compound	symmetry	system	functional	surface energy [J/m²]
C₁₆H₂₂ORu(210) surface	P-1, triclinic	-	ML-DFT-r2SCAN	0.06
Lu3Si4Sb6As4Cl3O26	P4/mmm	(001) surface	ML-DFT-r2SCAN	0.28
SnHg₂SiAs₄(103) surface	I-4, tetragonal	-	ML-r²SCAN+rVV10	0.67
GaNi₆Fe₃(010) surface	Cmmm, orthorhombic	-	ML-DFT-r2SCAN	2.21
Pt3Cu5	Cmmm	(100) surface	ML-DFT-r2SCAN	1.88
Pd₄Te₃(411) surface	I-43d, cubic	-	ML-DFT-r2SCAN	0.50
NiTa₁₁Si₂₄(100) surface	C2, monoclinic	-	ML-DFT-r2SCAN	2.20
Si₂PO(20-21) surface	P-6m2, hexagonal	-	ML-DFT-r2SCAN	0.76
BaRhSi	P213	(410) surface	ML-DFT-PBEsol	0.97
CaVO₄Ni(001) surface	Pnma, orthorhombic	-	ML-DFT-r2SCAN	0.95
SmBi3S6	P21/m	(102) surface	ML-r²SCAN+rVV10	0.48
Ag₃Ni₁₂Ta₄Sc₄Ge₃(001) surface	Imm2, orthorhombic	-	ML-DFT-r2SCAN	1.54
Al₂GaN₃(111) surface	Cm, monoclinic	-	ML-r²SCAN+rVV10	2.59
Cu₃AsTe₄(112) surface	I-42m, tetragonal	-	ML-r²SCAN+rVV10	0.44
La12Si6As2P3Cl3O27	P21/m	(001) surface	ML-r²SCAN+rVV10	0.79
BaSr2As6	Cmmm	(010) surface	ML-r²SCAN+rVV10	0.53
La₂O₃(01-13) surface	P-3m1, trigonal	-	ML-r²SCAN+rVV10	1.05
AlZn₅Zr(10-1) surface	P2₁/c, monoclinic	-	ML-DFT-PBEsol	1.36
Al₃Sc₂(331) surface	Fdd2, orthorhombic	-	ML-DFT-r2SCAN	1.47
CoRh(01-15) surface	R-3m, rhombohedral	-	ML-DFT-r2SCAN	2.26
Al₄Cr₄Zr₃Nb(11-22) surface	P-3m1, trigonal	-	ML-DFT-PBEsol	2.15
CdSiTe3	P-31m	(20-21) surface	ML-r²SCAN+rVV10	0.28
Ni2Au	I4/mmm	(101) surface	ML-DFT-r2SCAN	1.61
BeNbSi(10-10) surface	P6₃/mmc, hexagonal	-	ML-DFT-r2SCAN	2.06